Estimated by a model fitted to DFT

[surrogate r2SCAN+rVV10] NbAu₂(10-10) (P6/mmm) on a Ta(111) (Im-3m) substrate: interfacial work of separation = 5.16 J/m2
[surrogate r2SCAN+rVV10] Cd(0001)/PtSi(210) (remark: this method has passed no lab check, and failed one on pairs that react): interfacial work of separation = 1.55 J/m2
[surrogate r2SCAN+rVV10] KYS₂(0001) (R-3m) on a RbHoS₂(11-20) (R-3m) substrate: interfacial work of separation = 0.35 J/m2
[surrogate r2SCAN+rVV10] P63/mmc NiSb(0001) on F-43m InSb(110) (remark: this method failed a lab check: work of separation): interfacial work of separation = 1.85 J/m2
[surrogate r2SCAN+rVV10] AgInSe₂(101) (I-42d) on a ThO₂(111) (Fm-3m) substrate: interfacial work of separation = 0.42 J/m2
[surrogate r2SCAN+rVV10] PtCoO₂(0001) (R-3m) on a TbN(100) (Fm-3m) substrate (remark: this method failed a lab check: work of separation): interfacial work of separation = 3.95 J/m2
[surrogate r2SCAN+rVV10] MoP(10-10) (P-6m2) on a Nb₃S₄(11-20) (P6₃/m) substrate: interfacial work of separation = 1.05 J/m2
[surrogate r2SCAN+rVV10] LaNi₂(111) (Fd-3m) on an YGe(010) (Cmcm) substrate: interfacial work of separation = 2.01 J/m2